Estimates for ideal, clean interfaces

Formula	Theory	Work of separation per unit area [J/m^2]
hexagonal Mg (0001)/hexagonal TaSi2 (0001) stack	ML-estimated r2SCAN+rVV10	2.14